Values estimated by a neural network for known or invented materials.

Formula & Method & Remark & Vth change [V] \\
\hline
SiO$_{2}$/HfO$_{2}$ (amorphous, oxide dipole layer with Ac/Dy = 75/25) & ML-DFT-r2SCAN & a learned potential made the glass; this method failed a lab check; the HfO2 is largely crystalline & -0.55 \\